Approximate values from a learned model for real and hypothetical materials (not first-principles results)

crystal & theory & remark & formation energy per atom (ΔEf) [eV atom⁻¹] \\
\hline
non-crystalline Si0.36Ge0.3Te0.22S0.12 & ML-r²SCAN+D3 & a learned potential made the glass & 0.0 \\
non-crystalline Si0.71La0.21Al0.08O1.86 & ML-r2SCAN & a learned potential made the glass & -3.1 \\
amorphous Sb50Al31Ti19 oxide & ML-r2SCAN & a learned potential made the glass & -2.4 \\
non-crystalline Sc0.65Si0.26Y0.09O1.63 & ML-r2SCAN & a learned potential made the glass & -3.5 \\
non-crystalline S0.71Sb0.29 & ML-r²SCAN+D3 & a learned potential made the glass & -0.1 \\
amorphous La42Al35Si23 oxynitride with 17% N & ML-r2SCAN & a learned potential made the glass & -3.0 \\
non-crystalline Ta0.77La0.23Ox & ML-r2SCAN & a learned potential made the glass & -3.1 \\
non-crystalline Ge0.44Se0.31Ga0.25 & ML-r²SCAN+D3 & a learned potential made the glass & -0.3 \\
non-crystalline Ge0.55Se0.28Te0.14S0.03 & ML-r²SCAN+D3 & a learned potential made the glass & 0.0 \\
amorphous Si–Mg–Al–O (20.7 at.% Si, 9 at.% Mg, 7.9 at.% Al and 62.3 at.% O) & ML-r2SCAN & a learned potential made the glass & -3.0 \\
non-crystalline Se0.62As0.21Ga0.17 & ML-r²SCAN+D3 & a learned potential made the glass & -0.2 \\
amorphous Si67La19Fe14 oxide & ML-r2SCAN & a learned potential made the glass & -3.0 \\
amorphous As36Ga11Te53 & ML-r²SCAN+D3 & a learned potential made the glass & 0.0 \\
amorphous Ge37Ga12Te51 & ML-r²SCAN+D3 & a learned potential made the glass & 0.0 \\
non-crystalline silicon lanthanum yttrium oxynitride (Si0.66La0.22Y0.12O0.993N0.558) & ML-r2SCAN & a learned potential made the glass & -2.5 \\
amorphous Ge24Ga13S63 & ML-r²SCAN+D3 & a learned potential made the glass & -0.4 \\